# Values estimated by a neural network

Formula; Symmetry; System; Theory; Remark; Result
MnFe3; Pm-3m, No. 221; neutral vacant Fe site, Fe-rich chemical potentials; ML-r2SCAN; -; formation enthalpy 1.81 eV
Ti5InNi9; P4_2, No. 77; -; ML-PBEsol; -; bulk resistivity at room temperature 58 μΩ cm
Zr3NbNi2Mo4; Pbcm, No. 57; -; ML-r2SCAN; -; ħω_p 3.15 eV
TaNbTe6Mo2I2; C2/m; -; ML-r2SCAN+rVV10; -; predicted Eg 0.50 eV
2L-MgCl2 (SG 164); -; -; ML-r2SCAN+rVV10; this method failed a lab check; work of separation 0.168 J m⁻²
Cr2BrCl3; Pm; (10-1) surface; ML-r2SCAN; -; DFT-r2SCAN CO adsorption energy -0.47 eV
amorphous Si65Sc26Ta9 oxide; -; -; an ML model of a learned potential; -; mass density (ρ) 3.01 g/cm^3
Sb-Si-Ge glass (30 at.% Si and 16 at.% Ge, balance Sb); -; -; ML-r2SCAN+rVV10; a learned potential made the glass; mass density (ρ) 5.13 g/cm^3